{"formula": "LaScGa3Pd2(100) slab", "sg": "P2/m", "xc": "ML-DFT (r2SCAN)", "work function φ [eV]": 3.6}
{"formula": "Gd3RuO7", "sg": "Cmcm", "xc": "ML-DFT (r2SCAN)", "shear modulus [GPa]": 80}
{"formula": "amorphous 96SiO2–4SrO (mol%)", "xc": "ML-r²SCAN with HSE06's shift", "remark": "a learned potential made the glass; this method failed a lab check", "estimated optical gap E_opt from Tauc extrapolation [eV]": 7.5}
{"formula": "TlYNbO2(101) slab", "sg": "P-1", "xc": "ML-DFT (r2SCAN)", "E_surf [J/m^2]": 0.9}